Learned estimates of DFT results for known or invented materials (not simulated directly)

Calculations on a VB2(10-11) (P6/mmm)/Bi2Al4O9(010) (Pbam) Schottky contact with ML-r2SCAN+rVV10 with HSE06 band edges (remark: this method failed a lab check) yield an n-type Schottky barrier of 1.2 eV.